Source of all values: a machine-learned model estimating the named method's output, not calculations or measurements. Some random noise has been added.

Based on ML-estimated r2SCAN+rVV10, the work of separation (relaxed separated slabs minus the joined interface, per unit area, with the impurity on its preferred side) for Fe(110)/rock salt-type NaCl(110) with 4.6e14 atoms/cm² of Mg between film and substrate (remark: this method failed a lab check: a work of adhesion's change between two substrates) is estimated at about 0.8 J/m².
Modelling the interface between Au(111) and baddeleyite-type HfO2(-111) containing 3.4 H atoms per square nanometre (remark: this method failed a lab check: a work of adhesion's change between two substrates) with ML-estimated r2SCAN+rVV10, one finds that the work of separation (relaxed separated slabs minus the joined interface, per unit area, with the impurity on its preferred side) is 0.9 J/m².
For the relaxed work of separation (impurity left on the energetically preferred surface) of Ta(110) on Ti-ended Ti2AlN(0001) (211 MAX structure) with 0.90 ML of B where the two meet (remark: this method has passed no lab check, and failed one on pairs that react), ML-estimated r2SCAN+rVV10 yields 5.91 J/m².
Using ML-estimated r2SCAN+rVV10, we find that the relaxed separation work for an overlayer of Al(111) on HfO2(101) (tetragonal zirconia structure) with a sheet density of 6.7e14 Al atoms per cm² at the buried interface (remark: this method failed a lab check: a work of adhesion's change between two substrates) is about 1.6 J/m2.
For Tl(0001) on C40-type TaSi2(10-11) with 12.2 Mn atoms per square nanometre between them (remark: not checked against measurements), the film-substrate work of separation (including relaxation, with the impurity remaining on the surface where it is more stable) expected from ML-estimated r2SCAN is 1.51 J/m2.
In the case of the Fe(110)/MnP-type NiGe(210) interface after the addition of 9.0e14 H atoms per square centimetre (remark: not checked against measurements), the relaxed film-substrate work of separation from ML-estimated r2SCAN is 2.17 J/m2.
For the interfacial work of separation (both surfaces relaxed, impurity retained by the one that binds it more strongly) for Ag(001) on VC(001) (rock salt structure) with N impurities at 1.2e15 cm⁻² where the two meet (remark: not checked against measurements), the ML-estimated r2SCAN value is about 0.04 J/m².
Method: ML-estimated r2SCAN+rVV10; property: relaxed work of separation; structure: the Cu(111)/N-ended TaN(10-12) (tungsten carbide structure) boundary decorated with 7.8e14 atoms/cm² of Al (remark: this method has passed no lab check, and failed one on pairs that react); value: 2.6 J/m2.
